# A fitted model's guesses for materials that may not exist

- alpha-W, dilute Sc impurity: ML-DFT-r2SCAN solution energy relative to the elemental solute 0.2 eV
- Ti3Cu2Cd in Pmm2, No. 25: ML-DFT-r2SCAN Drude plasma energy ħΩ_p 2.7 eV